Estimated by a model fitted to DFT

Formula  Method  Remark  W_sep [J/m²]
cubic BaMoO3 (110)/trigonal Si3N4 (10-10) interface  ML-predicted r2SCAN+rVV10  this method failed a lab check: work of separation  2.41
P63/mmc Hf3Al3C5(0001) on R-3m CuAlO2(11-20)  ML-predicted r2SCAN+rVV10  this method failed a lab check: work of separation  2.13